A fitted model's guesses for real and hypothetical materials (not first-principles results)

Within ML-r²SCAN with HSE06's shift, amorphous Ge17Te32Se51 (at.%) (remark: a learned potential made the glass; this method failed a lab check) is found to have an estimated optical gap E_opt from Tauc extrapolation of 1.10 eV.